Properties predicted by machine learning for possibly hypothetical materials:

Compound	Space group	Case	Functional	kL (no isotope scattering) [W m⁻¹ K⁻¹]
Mn15Mo2H2Pb6O40	Cm	at 300 K	ML-r2SCAN+U	1.74